Machine-learning estimates, not calculations

{"formula": "Cu(001) on Sc2O3(110) (bixbyite structure)", "xc": "ML-estimated r²SCAN+rVV10", "remark": "this method failed a lab check: a work of adhesion's change between two substrates", "interface separation energy [J/m^2]": 1.25}
{"formula": "Zr₃GeO₈(001) (I4̄2m) covered by BAs(100) (F4̄3m)", "xc": "ML-estimated r²SCAN+rVV10", "work of separation per unit area [J/m^2]": 2.01}
{"formula": "MgAl₂O₄(100) (Fd3̄m) covered by CsF(100) (Fm3̄m)", "xc": "ML-estimated r²SCAN+rVV10", "work of separation per unit area [J/m^2]": 1.39}
{"formula": "Pm-3m LaPb3(100) on I41/amd ThSiO4(110)", "xc": "ML-estimated r²SCAN+rVV10", "remark": "this method failed a lab check: work of separation", "work of separation per unit area [J/m^2]": 0.95}